Surrogate-model predictions

{"compound": "zincite (ZnO)", "system": "N_i–Te_O pair", "method": "ML-predicted HSE06", "binding energy Eb for Te_O^0 + N_i^- -> (Te_O-N_i)^- (positive means attraction) [eV]": -0.02}
{"compound": "tungstenite (WS2)", "space_group": "P63/mmc", "system": "V_S–Lu_W pair", "method": "ML-HSE06", "binding energy Eb for neutral pair from neutral constituents (positive means attraction) [eV]": 0.27}
{"compound": "alpha-BeO", "system": "Ti_Be–Ga_O pair", "method": "ML-estimated HSE06", "binding energy Eb for Ga_O^- + Ti_Be^0 -> (Ga_O-Ti_Be)^- (positive means attraction) [eV]": 2.94}
{"compound": "monoclinic HfO2", "space_group": "P21/c", "system": "Cu_i–C_i pair", "method": "surrogate HSE06", "binding energy Eb for C_i^2- + Cu_i^+ -> (C_i-Cu_i)^- (positive means attraction) [eV]": 1.5}
{"compound": "4H-SiC", "system": "Fe_i–Ti_Si pair", "method": "ML-HSE06", "binding energy Eb for Ti_Si^0 + Fe_i^0 -> (Ti_Si-Fe_i)^0 (positive means attraction) [eV]": 0.69}
{"compound": "monoclinic Ga2O3", "system": "Na_Ga–Br_O pair", "method": "ML-estimated HSE06", "binding energy Eb for Br_O^+ + Na_Ga^- -> (Br_O-Na_Ga)^0 (positive means attraction) [eV]": 1.06}
{"compound": "cubic BAs", "space_group": "F-43m", "system": "V_As–Nb_B pair", "method": "ML-HSE06", "binding energy Eb for Fermi level in the middle of the gap (positive means attraction) [eV]": 2.91}
{"compound": "α-quartz SiO2", "system": "Hf_Si–Cd_Si pair", "method": "ML-estimated HSE06", "binding energy Eb for neutral pair from neutral constituents (positive means attraction) [eV]": 0.97}
{"compound": "ordered Hf0.5Zr0.5O2", "space_group": "Pc", "system": "C_i–Se_O pair, an ordered alloy", "method": "estimated HSE06", "binding energy Eb for Se_O^2+ + C_i^4+ -> (Se_O-C_i)^6+ (positive means attraction) [eV]": -0.74}
{"compound": "CuAu-I ordered In0.5Ga0.5As", "space_group": "P-4m2", "system": "V_Ga–F_As pair, an ordered alloy", "method": "ML-predicted HSE06", "binding energy Eb for neutral pair from neutral constituents (positive means attraction) [eV]": 3.09}
{"compound": "w-AlN", "system": "Te_N–C_N pair", "method": "ML-predicted HSE06", "binding energy Eb for C_N^- + Te_N^+ -> (C_N-Te_N)^0 (positive means attraction) [eV]": 0.79}
{"compound": "α-Al2O3", "system": "Zn_Al–Fe_Al pair", "method": "ML-HSE06", "binding energy Eb for Fe_Al^+ + Zn_Al^0 -> (Fe_Al-Zn_Al)^+ (positive means attraction) [eV]": 0.63}